Predictions of a model fitted to DFT for known or invented materials (not calculations).

According to ML-r2SCAN+rVV10 with HSE06 band edges, the tetragonal iridium oxide (101)/orthorhombic yttrium scandate (100) interface (remark: this method failed a lab check) has an electron barrier of 3.47 eV.

According to ML-r2SCAN on a learned potential's paths, nickel vacancy migration in rhombohedral Ag$_3$Ni$_8$Ir [R3m] (path: the easiest) has a migration barrier of 1.01 eV.

At the ML-HSE06 + spin-orbit coupling level, an In$_x$Ga$_{1-x}$As (x = 0.4375)/indium phosphide heterostructure, coherently strained to (001)-oriented GaSb (remark: this method failed a lab check) shows an electron barrier from the first layer into the second of 0.39 eV.

At the ML-r²SCAN level, TiSn4Ge3O12 [I-42d] shows a bulk modulus of 38.6 GPa.